Task: estimate the ML-DFT-HSE06 result for the (101) Hg$_{2}$MgTiTe$_{4}$ surface in #121 (from the bulk band edges).
Answer: electron affinity (EA) 4.31 eV

Q: What does ML-DFT-r2SCAN give for the (13$\bar{1}$) Na$_{2}$Mg$_{2}$SeO$_{6}$ surface in #12 (from the bulk band edges)?
A: The electron affinity (EA) is 2.46 eV.

Q: What does ML-DFT-r2SCAN give for the (100) AgNbO$_{2}$F$_{2}$ surface in #65 (from the bulk band edges)?
A: The electron affinity (EA) is 4.63 eV.

Task: estimate the ML-DFT-HSE06 result for the (100) surface of La2PrO3F3 in P1 (from the bulk band edges) (remark: 4f levels left out).
Answer: electron affinity (EA) -0.11 eV